A fitted model's guesses for materials that may not exist.

compound, symmetry, case, functional, remark, result
"SiO₂/HfO₂ (amorphous, oxide dipole layer with Tm/Pr = 75/25)", -, -, ML-r2SCAN meta-GGA, a learned potential made the glass; this method failed a lab check; the HfO2 is largely crystalline, threshold voltage shift -0.35 V
Y2TiO5, Pnma, "(001) surface, from the bulk band edges", ML-HSE06 hybrid DFT, -, ionization potential (IP) 6.8 eV
Al(001) on LiYF4(101) (scheelite structure), -, -, ML-r²SCAN+rVV10 with HSE06 band edges, -, electron injection barrier 3.4 eV
interface of In₀.₁₈₇₅Al₀.₈₁₂₅P with Al₀.₁₈₇₅Ga₀.₈₁₂₅As₀.₁₈₇₅P₀.₈₁₂₅ on a (110) GaAs substrate, -, -, ML-HSE06 + SOC, this method failed a lab check, VBO (first layer − the second layer) -0.5 eV